- film of V2AlC(0001) on CaCO3(0001): ML-r²SCAN+rVV10 with HSE06 band edges (remark: this method failed a lab check) electron barrier 2.35 eV
- film of SrPd2(100) on hexagonal GaN(10-10), fit 3: ML-r²SCAN+rVV10 with HSE06 band edges (remark: this method failed a lab check) electron barrier 1.50 eV
- Fm-3m NiSi2(110) on P212121 As2O5(101): ML-r²SCAN+rVV10 with HSE06 band edges (remark: this method failed a lab check) electron barrier 0.30 eV
- film of ScAl3(100) on YBO3(100): ML-r²SCAN+rVV10 with HSE06 band edges (remark: this method failed a lab check) electron barrier 2.39 eV
- film of Zr3Al3C5(0001) on PbS(100): ML-r²SCAN+rVV10 with HSE06 band edges (remark: this method failed a lab check) electron barrier -0.28 eV
- film of CoPt(001) on CsHgF3(110): ML-r²SCAN+rVV10 with HSE06 band edges (remark: this method failed a lab check) electron barrier 0.17 eV
- film of Ag(100) on HoAuSn(110): ML-r²SCAN+rVV10 with HSE06 band edges (remark: this method failed a lab check; 4f levels left out) electron barrier 0.14 eV
- P21/m HfTe3(001) on P63mc CdBr2(0001) [4H polytype]: ML-r²SCAN+rVV10 with HSE06 band edges (remark: this method failed a lab check) electron barrier 1.02 eV